Surrogate-model predictions

Task: estimate the ML-estimated r2SCAN+rVV10 result for a hexagonal NiAs(10-11)/cubic LuPd(110) stack.
Answer: work per unit area to separate the interface into two free surfaces 2.8 J m-2

Q: What does ML-estimated r2SCAN+rVV10 give for an orthorhombic ZrSi(010)/ferroelectric orthorhombic HfO2(110) stack (remark: this method failed a lab check: work of separation)?
A: The work per unit area to separate the interface into two free surfaces is 1.5 J m-2.

Q: What does ML-estimated r2SCAN+rVV10 give for a cubic TiC(100)/rhombohedral AlF3(01-12) stack (remark: this method failed a lab check: work of separation)?
A: The work per unit area to separate the interface into two free surfaces is 0.4 J m-2.

Task: estimate the ML-estimated r2SCAN+rVV10 result for Pmmn TaNi3(010) on Pm-3m TiRe(100).
Answer: work per unit area to separate the interface into two free surfaces 7 J m-2

Q: What does ML-estimated r2SCAN+rVV10 give for Pm-3m Sc3InN(111) on R-3m PtCoO2(0001)?
A: The work per unit area to separate the interface into two free surfaces is 6.1 J m-2.

Q: What does ML-estimated r2SCAN+rVV10 give for Pnnm Zr2Se(110) on Pnma HfSi(001)?
A: The work per unit area to separate the interface into two free surfaces is 2.9 J m-2.

Task: estimate the ML-estimated r2SCAN+rVV10 result for a tetragonal TiAl3(001)/cubic SrO(100) stack (remark: this method failed a lab check: work of separation).
Answer: work per unit area to separate the interface into two free surfaces 1.5 J m-2

Task: estimate the ML-estimated r2SCAN+rVV10 result for a hexagonal YGa2(0001)/tetragonal Ta5Si3(211) stack.
Answer: work per unit area to separate the interface into two free surfaces 2.8 J m-2

Task: estimate the ML-estimated r2SCAN+rVV10 result for C2/m Nb2Se(001) on P-3m1 Co2AlSi2(11-20).
Answer: work per unit area to separate the interface into two free surfaces 1.7 J m-2

Q: What does ML-estimated r2SCAN+rVV10 give for a bcc Li(100)/hexagonal Ta4AlC3(0001) stack?
A: The work per unit area to separate the interface into two free surfaces is 2.1 J m-2.

Task: estimate the ML-estimated r2SCAN+rVV10 result for a cubic Mo3Ga(100)/TiSi2(001) [Cmcm] stack.
Answer: work per unit area to separate the interface into two free surfaces 3.6 J m-2

Q: What does ML-estimated r2SCAN+rVV10 give for Fm-3m YB12(110) on Fm-3m HfB12(110)?
A: The work per unit area to separate the interface into two free surfaces is 6.5 J m-2.

Q: What does ML-estimated r2SCAN+rVV10 give for Pnma Pt2Ge3(100) on P-3m1 CaI2(0001) (remark: this method failed a lab check: work of separation)?
A: The work per unit area to separate the interface into two free surfaces is 0.3 J m-2.

Q: What does ML-estimated r2SCAN+rVV10 give for a cubic RbCaF3(110)/monoclinic LaTaO4(100) stack?
A: The work per unit area to separate the interface into two free surfaces is 0.9 J m-2.

Q: What does ML-estimated r2SCAN+rVV10 give for a B1 KI(110)/cubic CdS(110) stack?
A: The work per unit area to separate the interface into two free surfaces is 0.4 J m-2.

Task: estimate the ML-estimated r2SCAN+rVV10 result for a B2 TbMg(100)/fcc Pd(111) stack.
Answer: work per unit area to separate the interface into two free surfaces 4.2 J m-2

Task: estimate the ML-estimated r2SCAN+rVV10 result for a rhombohedral NiS(11-20)/hexagonal Re(10-10) stack.
Answer: work per unit area to separate the interface into two free surfaces 3.3 J m-2

Q: What does ML-estimated r2SCAN+rVV10 give for a NaCl-type NdS(100)/tetragonal AgLaOS(001) stack (remark: this method failed a lab check: work of separation)?
A: The work per unit area to separate the interface into two free surfaces is 1.6 J m-2.

Q: What does ML-estimated r2SCAN+rVV10 give for a cubic RuSi(110)/rhombohedral BaTiO3(11-20) stack?
A: The work per unit area to separate the interface into two free surfaces is 1.4 J m-2.

Q: What does ML-estimated r2SCAN+rVV10 give for an emplectite BiCuS2(001)/cubic NaCl(100) stack?
A: The work per unit area to separate the interface into two free surfaces is 0.2 J m-2.

Task: estimate the ML-estimated r2SCAN+rVV10 result for a trigonal CaMg2N2(0001)/chalcopyrite MgGeAs2(001) stack.
Answer: work per unit area to separate the interface into two free surfaces 0.9 J m-2

Q: What does ML-estimated r2SCAN+rVV10 give for a tetragonal PbF4(001)/cubic Tl2PtCl6(100) stack?
A: The work per unit area to separate the interface into two free surfaces is 0.2 J m-2.

Q: What does ML-estimated r2SCAN+rVV10 give for P-6m2 MoC(11-20) on Fm-3m LaS(100)?
A: The work per unit area to separate the interface into two free surfaces is 2.1 J m-2.

Task: estimate the ML-estimated r2SCAN+rVV10 result for the interface between CuPd(110) and AlPO4(10−12) (remark: this method failed a lab check: a work of adhesion's change between two substrates).
Answer: reversible work per unit area to separate the interface into two free surfaces 0.6 J m-2

Q: What does ML-estimated r2SCAN+rVV10 give for I4/mcm CuAl2(101) on Fm-3m Al(111)?
A: The work per unit area to separate the interface into two free surfaces is 2.1 J m-2.

Task: estimate the ML-estimated r2SCAN+rVV10 result for a tetragonal Sn(100)/CsCl-type NdZn(100) stack.
Answer: work per unit area to separate the interface into two free surfaces 2.1 J m-2

Task: estimate the ML-estimated r2SCAN+rVV10 result for the interface between Ta(110) and anatase-type TiO2(001) (remark: this method failed a lab check: a work of adhesion's change between two substrates).
Answer: reversible work per unit area to separate the interface into two free surfaces 2.7 J m-2

Task: estimate the ML-estimated r2SCAN+rVV10 result for an orthorhombic ScGe2(010)/cubic TiPtGe(100) stack (remark: this method failed a lab check: work of separation).
Answer: work per unit area to separate the interface into two free surfaces 2.7 J m-2

Q: What does ML-estimated r2SCAN+rVV10 give for an orthorhombic Ni2Ge(001)/tetragonal Nb21S8(110) stack?
A: The work per unit area to separate the interface into two free surfaces is 4.7 J m-2.

Task: estimate the ML-estimated r2SCAN+rVV10 result for a fcc Au(110)/rhombohedral LaCuO2(01-12) stack (remark: this method failed a lab check: work of separation).
Answer: work per unit area to separate the interface into two free surfaces 1.1 J m-2

Q: What does ML-estimated r2SCAN+rVV10 give for Pmmn RuB2(100) on Fm-3m Pd(110)?
A: The work per unit area to separate the interface into two free surfaces is 4.3 J m-2.

Task: estimate the ML-estimated r2SCAN+rVV10 result for a cubic InP(110)/tetragonal AlInAs2(112) [zincblende (110)] stack.
Answer: work per unit area to separate the interface into two free surfaces 1.7 J m-2